CaCd₃Zr₄O₁₂ (space group No. 146)
functional: ML-r2SCANh
static relative permittivity: 24.7

Ba2SnGe2O7 (space group P-421m), (211) surface
functional: an ML model of the study of adsorption in HSE06 (starting from r2SCAN+rVV10's structures)
oxygen adsorption energy calculated with the HSE06 hybrid functional: 1.59 eV

Ge₄As₂Te₇(0001) on ZnTe(110)
functional: ML-r2SCAN+rVV10 with HSE06 band edges
VBM of Ge₄As₂Te₇ relative to ZnTe: 0.75 eV

LaRu₂Sb₂ (space group No. 129)
functional: ML-r2SCAN meta-GGA
modulus of rigidity (G): 43.8 GPa